Machine-learning estimates, not calculations

With surrogate r²SCAN+rVV10, we obtain for Fm-3m Cu(100) on P6/mmm CoSn(20-21) a work of separation of 2.77 J/m².

With surrogate r²SCAN+rVV10, we obtain for CuInSe2 (110) deposited on LaScO3 (100) a work of separation of 1.08 J/m².

With surrogate r²SCAN+rVV10, we obtain for GeSe (100) deposited on ZnCO3 (10-14) a work of separation of 0.38 J/m².

Calculations on BiCuS2 (100) deposited on CdBr2 (0001) with surrogate r²SCAN+rVV10 yield a work of separation of 0.26 J/m².

Calculations on Mo5Si3 (100) deposited on Zr3GeO8 (001) with surrogate r²SCAN+rVV10 (remark: this method failed a lab check: work of separation) yield a work of separation of 1.56 J/m².

With surrogate r²SCAN+rVV10, we obtain for V6Si5 (010) deposited on Ti3Al (10-10) a work of separation of 4.47 J/m².

Calculations on HfSi2 (021) deposited on La2BiO2 (101) with surrogate r²SCAN+rVV10 yield a work of separation of 1.47 J/m².

Calculations on CrB4 (001) deposited on MgF2 (101) with surrogate r²SCAN+rVV10 (remark: this method failed a lab check: work of separation) yield a work of separation of 1.02 J/m².

Calculations on MgCN2 (11-20) deposited on AgTcO4 (101) with surrogate r²SCAN+rVV10 yield a work of separation of 0.76 J/m².

Calculations on Ru4Si3 (001) deposited on ScAuSn (100) with surrogate r²SCAN+rVV10 (remark: this method failed a lab check: work of separation) yield a work of separation of 2.61 J/m².

Calculations on P4/mmm Sr2Nb5O9(001) on P6/mmm LaGa2(10-12) with surrogate r²SCAN+rVV10 yield a work of separation of 2.08 J/m².

With surrogate r²SCAN+rVV10, we obtain for Hf (10-10) deposited on Nb3S4 (10-10) a work of separation of 2.48 J/m².